Machine-learning estimates, not calculations

corundum (Al2O3), Ca_Al-K_i complex; ML-predicted HSE06; stabilization energy of the pair in Ca_Al(-1) + K_i(-1) → Ca_Al–K_i(-2): 0.2 eV
ferroelectric orthorhombic HfO2, nearest-neighbor pair of a Ta atom occupying a Hf site and Lu replacing a Hf atom; ML-predicted HSE06 (remark: shallow levels aren't counted); thermodynamic charge transition level (-2/-3) from the valence band: 5.38 eV
4H-SiC, C atom at an interstitial site next to a Fe_i interstitial; ML-HSE06; binding energy evaluated at the valence band's top: -0.28 eV